Learned estimates of DFT results for known or invented materials.

At the ML-r2SCAN+rVV10 level, C10H10N8 (P21/c) shows a hole DOS mass mdh of 7 m_e. At the ML-r2SCAN level, the Zr-Rh-Ag compound Zr₃Rh₂Ag₇ (R-3m, No. 166) shows a vm of 2.3 km s⁻¹. At the ML-r2SCAN+SOC level, C₂H₆GaCl₃Se (Pbcm, No. 57) shows a spin-splitting parameter α of the valence band of 0.000 eV Å. At the ML-r2SCAN level, CaAu9Al2 (I41/amd) shows a magnetic moment of 0.00 Bohr magnetons per atom. According to ML-r2SCAN+SOC, the strontium magnesium zinc oxide SrMg₃₀ZnO₃₂ (P4/mmm, No. 123) has a bandgap (r2SCAN, SOC included) of 4.7 eV. At the ML-r2SCAN+U shifted to the HSE06 gap level, the lead manganese fluoride PbMnF₆ (P-1, No. 2) shows a long-wavelength refractive index of 1.7. According to ML-r2SCAN, the hafnium tantalum nitride HfTaN (P3m1, No. 156) has an ε″ (interband, 3 eV) of 14. According to ML-r2SCAN, PbS2 (Pa-3) has a width of the widest forbidden frequency range between phonon bands of 243 cm-1. According to ML-r2SCAN, Pt6CuGe (P4/mmm) has an ε″ (interband, 2 eV) of 32. According to ML-r2SCAN, Al₃B₅O₁₄Zn₂ (Immm, No. 71) has an ε0 − ε∞ of 5. At the ML-r2SCAN and r2SCAN+rVV10 level, the potassium calcium bromide KCa₂Br₅ (I4/mcm, No. 140) shows a birefringence magnitude of 0.02. At the ML-r2SCAN+SOC level, ThZrO4 (P21/c) shows a bandgap (r2SCAN, SOC included) of 4.5 eV. According to ML-r2SCAN+rVV10, BrGa₃H₁₂Tl₄ (P-42m, No. 111) has a volume of 16 Å³ per atom. According to ML-r2SCAN+U, the cobalt palladium oxide Co₂Pd₃O₈ (C2/m, No. 12) has a largest magnetic moment from the spin density integrated over an atomic sphere of 2.5 μB. At the ML-r2SCAN level, Ti4Nb2B3 (Fmm2) shows a volume of 13 Å³ per atom. At the ML-r2SCAN+rVV10 level, fcc Pt (100) on an orthorhombic TiSi (110) substrate shows a V_CPD of 1.7 eV. According to ML-r2SCAN, La₅OSi₃ (P6₃/mcm, No. 193) has a volume of 26 Å³ per atom. According to ML-r2SCAN, pyrite-type RuTe₂ has an ε0 − ε∞ of 7. According to ML-r2SCAN, the rhodium molybdenum antimonide Rh₂MoSb (I4/mmm, No. 139) has a cohesive energy with SOC of 4.8 eV per atom. At the ML-r2SCAN+U level, the magnesium nickel oxide Mg₃Ni₄O₈ (P1, No. 1) shows a volume magnetization μ0M of 0.01 T. At the ML-r2SCAN with HSE06 band edges level, a native oxygen interstitial in calcium aluminum oxide Ca₁₁Al₁₄O₃₂ (C2, No. 5) (remark: further charges may be stable) shows a (0/-1) defect level below the bottom of the conduction band of 2.4 eV. According to ML-r2SCAN, Rb5TiO4(OH) (C2/m) has an E(VB) − E(VB−1) of 0.00 eV. According to ML-r2SCAN+rVV10, Al₅PSb₅Tl (P4₂/mcm, No. 132) has an ω_max of 417 cm-1. According to ML-r2SCAN, the Ir-Be-Ti-Al compound Ir₆BeTi₄Al (P2₁, No. 4) has a Fermi-level density of states of 0.51 per eV per atom.